| crystal | symmetry | method | estimated bandgap [eV] |
|---|---|---|---|
| Li2Mg30Cd8O39 | Cmmm | ML-evGW0 | 4.8 |
| Bi$_2$MgSe$_4$ | Fd$\bar{3}$m, No. 227 | ML-HSE06 | 1.7 |
| Tl2Ti2O5 | C2/m | ML-HSE06 | 3.4 |
| As$_2$Cl$_6$GeLi | I4/m, No. 87 | ML-HSE06 | 1.9 |